ML-r2SCAN+U gives NiLa$_{2}$GeO$_{6}$ (P2$_{1}$/c) an effective mass of electrons of 3.3 m_e. ML-HSE gives Cs$_{2}$MoO$_{3}$(N$_{2}$O$_{4}$)·H$_{2}$O (P2$_{1}$/c) a predicted bandgap of 4.88 eV. ML-r2SCAN+rVV10 predicts that non-crystalline Ba-Al-Hf-Sc-O (cation ratio Ba:Al:Hf:Sc = 27:26:24:23) (remark: a learned potential made the glass) has a formation energy per atom (E$_{form}$) of -3.49 eV/atom. ML-r2SCAN+rVV10 predicts that non-crystalline Na$_{33.5}$Si$_{17.2}$O$_{45.3}$N$_{3.9}$ (remark: a learned potential made the glass) has a formation energy per atom (E$_{form}$) of -2.40 eV/atom. ML-r2SCAN+rVV10 with HSE06 band edges predicts that a film of hexagonal MoSe$_{2}$(0001) on hexagonal MoTe$_{2}$(0001) has a barrier height for holes going from the film to the substrate of -0.18 eV. ML-HSE06 + SOC gives Al$_{0.6875}$Ga$_{0.3125}$N/Mg$_{0.125}$Cd$_{0.0625}$Zn$_{0.8125}$O (substrate: ZnO(10$\bar{1}$0)) (remark: this method failed a lab check) a barrier height for holes going from the first layer to the second layer of -0.25 eV. ML-HSE predicts that GeSi$_{4}$As (P3m1) has a predicted bandgap of 0.80 eV. ML-r2SCAN+rVV10 with HSE06 band edges gives Te vacancy in AgCu3Al4Te8 (P1) (remark: further charges may be stable) a donor level (0/+1) above E$_{v}$ of 0.32 eV. ML-r2SCAN+rVV10 gives a bilayer of Be$_{3}$In$_{2}$Se$_{6}$ (remark: this method failed a lab check) a work of adhesion (W$_{ad}$) of 0.327 J m-2. ML-HSE06 + SOC predicts that Al$_{0.625}$Ga$_{0.375}$P/Si$_{0.125}$Ge$_{0.875}$ (substrate: GaP(001)) (remark: this method failed a lab check) has a barrier height for holes going from the first layer to the second layer of -1.57 eV. ML-r2SCAN+rVV10 with HSE06 band edges predicts that LiYF$_{4}$(112) covered by RuAl(110) has a Schottky barrier height for electrons of 4.00 eV. ML-r2SCAN+rVV10 with HSE06 band edges predicts that C2/c Li3TaO4(001) on P63/mmc WSe2(0001) has a barrier height for holes going from the film to the substrate of -2.47 eV. ML-r2SCAN+rVV10 gives N$_{3}$H$_{10}$VO$_{2}$S (P$\bar{1}$) a hole eff. mass of 7.6 m_e. ML-r²SCAN predicts that V$_{2}$CrO$_{7}$ (100) (I$\bar{4}$m2) has a surface formation energy of 0.35 J m-2. ML-r²SCAN predicts that RhNi$_{31}$Hf$_{16}$ (Fmm2) has an incompressibility of 186 GPa. ML-HSE gives AlInBaSe$_{4}$ (110) (Cmcm) (from the bulk band edges) an IP of 6.01 eV. ML-r2SCAN+rVV10 gives SnCa$_{4}$S$_{5}$ (C2/m) an effective mass of electrons of 0.47 m_e. ML-r²SCAN gives non-crystalline Al$_{32.1}$W$_{6.1}$O$_{52.5}$N$_{9.3}$ (remark: a learned potential made the glass) a total dielectric constant (electronic + ionic) of 9.8. ML-HSE predicts that the (100) surface of Ca4SnSe5 (I4) (from the bulk band edges) has an IP of 4.55 eV. ML-r2SCAN+rVV10 with HSE06 band edges gives a film of monoclinic Cu$_{2}$SiS$_{3}$(010) on trigonal CaMg$_{2}$As$_{2}$(0001) a barrier height for holes going from the film to the substrate of -0.49 eV. an ML model of a dielectric-dependent hybrid + SOC predicts that β-Al1.25In0.25Ga0.5O3/β-Al1.25Ga0.75O3 on β-AlIn0.5Ga0.5O3(010) (remark: this method failed a lab check) has a barrier height for electrons going from the first layer to the second layer of 0.51 eV. ML-r2SCAN+U gives Cr$_{4}$Cu$_{3}$TmO$_{12}$ (Im$\bar{3}$) a formation energy from the elements of -1.98 eV/atom. ML-HSE gives ordered Mg$_{0.5}$Zn$_{0.5}$GaMoO$_{4}$ (310) (C2/c) (from the bulk band edges) an IP of 5.52 eV. ML-r2SCAN with HSE06 band edges gives a Li-on-In antisite in In$_{2}$LiPS$_{2}$ (I$\bar{4}$m2) (growth conditions most conducive to defect formation) (remark: further charges may be stable) a defect formation enthalpy with the Fermi energy at midgap of 2.09 eV.